Surrogate-model predictions

ML-predicted r2SCAN+rVV10 gives hexagonal La(0001)/trigonal NiTe2(0001) a work of separation of 2.39 J/m². ML-predicted r2SCAN+rVV10 gives fcc Ac(100)/hexagonal PbI2(0001) [4H polytype] (remark: this method failed a lab check: work of separation) a work of separation of 1.04 J/m². ML-predicted r2SCAN+rVV10 gives α-MoGe2(001)/tetragonal Nb4N5(100) a work of separation of 2.26 J/m². ML-predicted r2SCAN+rVV10 predicts that I41/amd ZrSiO4(100) on Fm-3m PbS(110) has a work of separation of 0.87 J/m².